Output of a DFT surrogate for known or invented materials (not calculations)

crystal & functional & remark & work of adhesion (W$_{ad}$) [J/m²] \\
\hline
bilayer of PbSb$_{2}$S$_{4}$ & ML-r2SCAN+rVV10 & this method failed a lab check & 0.290 \\